Values estimated by a neural network for materials that may not exist (not first-principles results).

According to ML-r2SCAN+rVV10, hexagonal Ge6H6N9Na3O3 [P-62c, hexagonal] has a Poisson ratio of 0.27. At the ML-r2SCAN level, triclinic Au4Ni2Co8Zn3Y [P-1, triclinic] shows a Poisson ratio of 0.35. According to ML-r2SCAN, BaCd3Hg6Se2S9 [C2/m] has a Poisson ratio of 0.34. At the ML-r2SCAN level, orthorhombic IrEu4Sb3 [Pmm2, orthorhombic] shows a Poisson ratio of 0.27. According to ML-r2SCAN+rVV10, trigonal Sr6Ta4SiAgP3 [P-31m, trigonal] has a Poisson ratio of 0.30. According to ML-r2SCAN, cubic Mn2Si6Ni2Ir7 [Pm-3m, cubic] has a Poisson ratio of 0.34. At the ML-r2SCAN level, monoclinic Bi2ZrHf10N8 [C2/m, monoclinic] shows a Poisson ratio of 0.29. According to ML-r2SCAN, RuRe2O6 [P42/mnm] has a Poisson ratio of 0.31. At the ML-r2SCAN+U level, trigonal IrAuNiO6 [P-31c, trigonal] shows a Poisson ratio of 0.30. According to ML-r2SCAN, tetragonal Pd8Ir [I4/mmm, tetragonal] has a Poisson ratio of 0.35. At the ML-r2SCAN level, tetragonal Cu2Co2LaN [I4/mmm, tetragonal] shows a Poisson ratio of 0.32. According to ML-r2SCAN, HfRhAl2 [Cmcm] has a Poisson ratio of 0.30.